Cr3N6Sc4Zr4 in Fmmm, no. 69, N vacancy diffusion, path: the easiest | ML-r2SCAN on a learned potential's paths | migration barrier 2.93 eV
Pd4Si6Sn5Ta15 in Fmmm, no. 69 | ML-r2SCAN meta-GGA | unscreened plasma frequency 2.35 eV
Sr5ZnCd4 in P4/mmm | ML-r2SCAN meta-GGA | shear modulus of elasticity 16.3 GPa
Ba3Cu2Zn in P4/mmm, no. 123 | ML-r2SCAN meta-GGA | B0 23.9 GPa
orthorhombic TlF(001) covered by orthorhombic NiGe(101) | ML-r2SCAN+rVV10 with HSE06 band edges (remark: this method failed a lab check) | barrier height ΦBn 1.03 eV
amorphous Si0.7Nd0.3O1.85 on monolayer MoS2 | ML-r2SCAN with hybrid band edges (remark: a learned potential made the glass; this method failed a lab check; 4f levels left out) | conduction-edge offset (Si0.7Nd0.3O1.85 relative to MoS2) 2.92 eV
a-Al2O3-Ta2O5-SiO2 (38.4 mol% Ta2O5 and 21.4 mol% SiO2, balance Al2O3) | an ML model of a learned potential | mass per unit volume 4.93 g cm⁻³
EuRh2B2Ni in I4/mmm, neutral Ni vacancy, Ni-rich | ML-r2SCAN meta-GGA | formation energy E_f 1.80 eV
B3Br10K in Fm-3m, no. 225, V_Br defect | ML-HSE06 hybrid DFT (remark: further charges may be stable) | (-/0) CTL above the VBM 3.52 eV
AgCu2S4Sb in I-42m, no. 121, Cd_Ag defect, under the most favorable growth conditions for the defect | ML-r2SCAN with HSE06 band edges (remark: further charges may be stable) | ΔHf (EF = E_VBM + Eg/2) 0.40 eV
amorphous Ga oxynitride with 28% N | ML-HSE06 hybrid DFT (remark: a learned potential made the glass) | predicted energy gap including band tails 3.17 eV
HfLi2NbS4(103) slab in P4mm, no. 99 | ML-r2SCAN+rVV10 | γ_surf 0.77 J/m²
BeCdO2 in I-42d, no. 122 | ML-r2SCAN meta-GGA | formation enthalpy -2.02 eV/atom
AgAl3Cu15Si in F-43m, no. 216 | ML-r2SCAN meta-GGA | predicted bandgap energy 0.00 eV
a-As27Ge20S36Te17 | ML-r2SCAN+rVV10 (remark: a learned potential made the glass) | density (d) 3.97 g cm⁻³
AuLaMn2O12Te2(100) slab in P-1, no. 2 | ML-r2SCAN meta-GGA | r²SCAN ΔE_ads(O) 2.94 eV
AuCa3Rh8 in R3m, no. 160 | ML-r2SCAN meta-GGA | predicted bandgap energy 0.00 eV
amorphous Y50Si50 oxynitride with 39% N | ML-r2SCAN meta-GGA (remark: a learned potential made the glass) | ΔEf -2.60 eV/atom
a-Zr0.83Al0.17O1.915 | ML-r2SCAN+rVV10 (remark: a learned potential made the glass) | energy of formation -3.60 eV/atom
amorphous Si0.4Ti0.6O2 in contact with Ga2AsP | ML-r2SCAN with hybrid band edges (remark: a learned potential made the glass; this method failed a lab check) | conduction-edge offset (Ti0.6Si0.4O2 relative to Ga2AsP) 0.87 eV
HfIn2O5 in P-3m1, no. 164, Nb_Hf defect, under the most favorable growth conditions for the defect | ML-r2SCAN with HSE06 band edges (remark: further charges may be stable) | ΔHf (EF = E_VBM + Eg/2) -0.59 eV
YTaO4(−111)–Li(110) interface | ML-r2SCAN+rVV10 with HSE06 band edges | barrier height ΦBn 0.80 eV
Al6Mg4O13(110) slab in I-43m, no. 217, from the bulk band edges | ML-r2SCAN meta-GGA | IP 7.30 eV
GaInMg3 in P21/m, no. 11 | ML-r2SCAN meta-GGA | resistivity ρ at 300 K 13.5 uOhm cm